At the ML-r²SCAN level, Ti<sub>2</sub>Ni<sub>2</sub>AlSn (#122) shows a largest shear thickness coupling k2 of 0.9 %.
According to ML-r²SCAN, Pd<sub>4</sub>RuRh<sub>2</sub>O<sub>14</sub> (#164) (remark: probably metallic, and in good metals electrons carry most of the heat) has a minimum lattice thermal conductivity of 1.31 W/(m K).